Surrogate-model predictions

R-3m RbHoS2(10-14) on I4/mmm Th2N2Te(103)
functional: ML-r²SCAN+rVV10
work of separation W$_{sep}$: 1.04 J m⁻²